ML-r2SCAN shifted to the HSE06 gap predicts that InScF6 (Fm-3m) has a predicted blueshift of the absorption onset from the bandgap of 0.426 eV.
ML-r2SCAN+rVV10 shifted to the HSE06 gap gives Hf3TeCrCl6 (P3m1) a predicted blueshift of the absorption onset from the bandgap of 0.153 eV.
ML-r2SCAN shifted to the HSE06 gap gives Ca6AgHg3Pd2F24 (P-1) a predicted blueshift of the absorption onset from the bandgap of 0.176 eV.
ML-r2SCAN shifted to the HSE06 gap gives LiBa4SbO7 (P63mc) a predicted blueshift of the absorption onset from the bandgap of 0.433 eV.